{"formula": "orthorhombic GeB2O4", "sg": "Pbcn, #60", "xc": "ML-r²SCAN+rVV10, averaged at 300 K", "average hole effective mass [m_e]": 1.70}
{"formula": "cubic CuCl (110) deposited on cubic SrTiO3 (110), fit 4", "xc": "ML-r²SCAN+rVV10", "remark": "this method failed a lab check", "interfacial work of separation [J m⁻²]": 0.88}
{"formula": "Ti5Mo4Mn", "sg": "P4/mmm", "case": "Mo and Ti on each other's sites, charge: 0", "xc": "ML-r2SCAN meta-GGA", "defect formation energy E_form of a closely spaced antisite pair [eV]": -0.15}
{"formula": "monoclinic BiSb7Te12", "sg": "C2/m, #12", "case": "O interstitial defect (O_i)", "xc": "an ML model of the study of a defect (r²SCAN+rVV10, against HSE06's band edges)", "remark": "further charges may be stable", "defect formation energy E_f (E_F at midgap, most favorable chemical potentials) [eV]": 1.07}
{"formula": "TaTe3", "sg": "Pna21", "xc": "ML-r²SCAN+rVV10", "incompressibility [GPa]": 39.3}
{"formula": "a-S59Sb25Ge16", "xc": "ML-r2SCAN meta-GGA", "remark": "a learned potential made the glass", "zero-frequency dielectric constant": 13.5}
{"formula": "a-SiO2/a-HfO2 heterostructure with a ternary oxide interlayer of 75 cation% Sr and 25 cation% Dy", "xc": "ML-r2SCAN meta-GGA", "remark": "a learned potential made the glass; this method failed a lab check; the HfO2 is largely crystalline", "V_th shift [V]": -1.004}
{"formula": "a-Ge47S40Ga9Si4", "xc": "ML-r²SCAN+D3", "remark": "a learned potential made the glass", "predicted band gap E_g excluding band-tail states [eV]": 1.48}
{"formula": "monoclinic Li6AsSe5I", "sg": "Cc, #9", "xc": "ML-r2SCAN meta-GGA", "hole effective mass m_h* [m_e]": 1.61}
{"formula": "Nb6Pt2Pb5O24", "sg": "C2", "xc": "ML-r²SCAN+rVV10", "electron effective mass m* [m_e]": 1.35}
{"formula": "tetragonal TeNi5", "sg": "I4/mmm, #139", "xc": "ML-r2SCAN meta-GGA", "incompressibility [GPa]": 141}
{"formula": "Er4H4IBr3", "sg": "P63/mmc", "xc": "ML-HSE06 hybrid DFT", "remark": "4f levels left out", "predicted band gap [eV]": 0.00}
{"formula": "orthorhombic SrCoPdAl5 intermetallic", "sg": "Imm2, #44", "xc": "ML-r2SCAN meta-GGA", "Drude plasma frequency [eV]": 4.43}
{"formula": "amorphous Ta60Ti40", "xc": "ML-r2SCAN meta-GGA", "remark": "a learned potential made the glass", "formation energy per atom (E_form) [eV atom⁻¹]": 0.16}
{"formula": "Fe3Pd6Cu2", "sg": "C2/m", "xc": "ML-r2SCAN meta-GGA", "Drude plasma frequency [eV]": 5.01}
{"formula": "tetragonal Sc3Zn2 intermetallic", "sg": "P4/nmm, #129", "xc": "ML-r2SCAN meta-GGA", "shear modulus of elasticity [GPa]": 44.0}
{"formula": "trigonal MgZr18C8N7", "sg": "P3m1, #156", "xc": "ML-HSE06 hybrid DFT", "predicted band gap [eV]": 0.00}
{"formula": "rhombohedral RbTmO2 (0001)/hexagonal AlN (10-10) heterostructure, fit 2", "xc": "ML-r²SCAN+rVV10 with HSE06 band edges", "remark": "4f levels left out", "VBO (RbTmO2 relative to AlN) [eV]": 3.69}
{"formula": "Ti2CCl2 contact to 1L-phosphorene", "xc": "ML-r²SCAN+rVV10", "ideal work of separation (unrelaxed) [J m⁻²]": 0.26}
{"formula": "Li(NH3)BH4", "sg": "Pnma", "xc": "ML-r²SCAN+rVV10", "predicted band gap [eV]": 6.60}
{"formula": "tetragonal zinc gallium selenide", "sg": "I-4, #82", "xc": "ML-r²SCAN+rVV10", "average lattice thermal conductivity κ_L at 300 K without isotope scattering (Boltzmann transport equation, r2SCAN) [W/m-K]": 9.1}
{"formula": "monoclinic Y2ScRu2 intermetallic", "sg": "C2/c, #15", "xc": "ML-r2SCAN meta-GGA", "predicted band gap [eV]": 0.00}
{"formula": "MoN/BAs (001) Schottky contact", "xc": "ML-r²SCAN with HSE06 band edges", "remark": "this method failed a lab check", "electron injection barrier [eV]": 1.42}
{"formula": "CaSnO3/LaSc0.25Ga0.75O3 interface, strained to BaTiO3 (001)", "xc": "an ML model of a dielectric-dependent hybrid + spin-orbit coupling", "remark": "this method failed a lab check", "VBO (CaSnO3 relative to LaGa0.75Sc0.25O3) [eV]": -0.76}
{"formula": "monoclinic CsBeCl3 (cesium beryllium chloride)", "sg": "C2/m, #12", "xc": "ML-r²SCAN+rVV10", "hole effective mass m_h* [m_e]": 5.5}
{"formula": "SiTaSbO6", "sg": "P312", "case": "(0001) surface", "xc": "ML-r2SCAN meta-GGA", "ionization potential [eV]": 5.81}
{"formula": "tetragonal La2Co4Ge3P", "sg": "P4mm, #99", "case": "(001) face", "xc": "ML-r2SCAN meta-GGA", "E_vac − E_F [eV]": 2.01}
{"formula": "a-SiO2/a-HfO2 heterostructure with a ternary oxide interlayer of 50 cation% Ra and 50 cation% Ga", "xc": "ML-r2SCAN meta-GGA", "remark": "a learned potential made the glass; this method failed a lab check; the HfO2 is largely crystalline", "V_th shift [V]": -0.667}
{"formula": "orthorhombic V4Mo3Ir intermetallic", "sg": "Pmmm, #47", "case": "(001) face", "xc": "ML-RPBE", "energy of hydrogen adsorption with the revised Perdew–Burke–Ernzerhof (RPBE) functional [eV]": -0.77}
{"formula": "orthorhombic HfFeSi3 (hafnium iron silicide)", "sg": "Pmmn, #59", "xc": "ML-r2SCAN meta-GGA", "formation energy per atom [eV atom⁻¹]": -0.39}
{"formula": "Ca6Cu2Zn", "sg": "Immm", "xc": "ML-r2SCAN meta-GGA", "Drude plasma frequency [eV]": 2.64}
{"formula": "Mo3Si on 4H-SiC(000-1)", "xc": "ML-r²SCAN with HSE06 band edges", "remark": "this method failed a lab check", "electron injection barrier [eV]": 1.44}